Estimated by a model fitted to DFT

When hexagonal Co(10-11) on β′-NbRu(101) is calculated with ML-predicted r2SCAN+rVV10, the work of separation is 4.98 J/m².
When hexagonal V2AlC(10-10) on rock-salt InTe(111) is calculated with ML-predicted r2SCAN+rVV10, the work of separation is 1.07 J/m².
We ran ML-predicted r2SCAN+rVV10 on Pm-3m ScPt(110) on I41/amd Sn(101) and found that its work of separation is 2.02 J/m².
When rhombohedral NaScO2(10-14) on cubic MgSe2(110) is calculated with ML-predicted r2SCAN+rVV10, the work of separation is 0.67 J/m².
We ran ML-predicted r2SCAN+rVV10 on Ibam SiS2(010) on Fm-3m LiCl(100) and found that its work of separation is 0.16 J/m².
When pyrite-type PdSb2(100) on orthorhombic Nb2B3(010) is calculated with ML-predicted r2SCAN+rVV10, the work of separation is 2.68 J/m².
When CrB-type NiB(110) on orthorhombic Nb2C(100) is calculated with ML-predicted r2SCAN+rVV10, the work of separation is 4.45 J/m².
We ran ML-predicted r2SCAN+rVV10 on cubic TaC(100) on cubic MgAu(100) and found that its work of separation is 2.78 J/m².
We ran ML-predicted r2SCAN+rVV10 on tetragonal Ta2Ni(211) on tetragonal NbAs(103) and found that its work of separation is 3.72 J/m².
When rock-salt NdSb(100) on rhombohedral Ca2AsI(10-14) is calculated with ML-predicted r2SCAN+rVV10 (remark: this method failed a lab check: work of separation), the work of separation is 0.92 J/m².
When rock-salt ThP(100) on B2 TiTc(100) is calculated with ML-predicted r2SCAN+rVV10, the work of separation is 3.32 J/m².
We ran ML-predicted r2SCAN+rVV10 on Im-3m Mo(110) on Fm-3m Co2MnSi(111) and found that its work of separation is 4.82 J/m².
We ran ML-predicted r2SCAN+rVV10 on hexagonal Pt2Ge(10-11) on tetragonal TiAl(101) and found that its work of separation is 3.77 J/m².
We ran ML-predicted r2SCAN+rVV10 on orthorhombic SrHfO3(001) on perovskite CaSnO3(100) and found that its work of separation is 3.36 J/m².
When cubic BaS(100) on cubic RuSi(100) is calculated with ML-predicted r2SCAN+rVV10, the work of separation is 1.62 J/m².
We ran ML-predicted r2SCAN+rVV10 on trigonal Ti2O(0001) on cubic ZnS(111)A (remark: this method failed a lab check: work of separation) and found that its work of separation is 2.55 J/m².
When cubic PtSn2(111) on trigonal La2O3(01-11) is calculated with ML-predicted r2SCAN+rVV10 (remark: this method failed a lab check: work of separation), the work of separation is 0.71 J/m².
We ran ML-predicted r2SCAN+rVV10 on cubic ZrIr3(100) on orthorhombic Bi2SiO5(100) (remark: this method failed a lab check: work of separation) and found that its work of separation is 3.13 J/m².
When P41212 SiO2(001) on I41/a ZrGeO4(001) is calculated with ML-predicted r2SCAN+rVV10, the work of separation is 2.73 J/m².
We ran ML-predicted r2SCAN+rVV10 on orthorhombic SrSi6N8(010) on trigonal CaMg2Sb2(0001) and found that its work of separation is 1.17 J/m².
We ran ML-predicted r2SCAN+rVV10 on tetragonal WSi2(001) on ε-GaSe(0001) (remark: this method failed a lab check: work of separation) and found that its work of separation is 0.43 J/m².
When orthorhombic Ag2GeS3(010) on zircon-type HfSiO4(100) is calculated with ML-predicted r2SCAN+rVV10, the work of separation is 0.44 J/m².
We ran ML-predicted r2SCAN+rVV10 on orthorhombic Mo2C(101) on trigonal HfS2(0001) (remark: this method failed a lab check: work of separation) and found that its work of separation is 1.68 J/m².
When Fm-3m Pb(111) on P213 CoSi(110) is calculated with ML-predicted r2SCAN+rVV10, the work of separation is 1.59 J/m².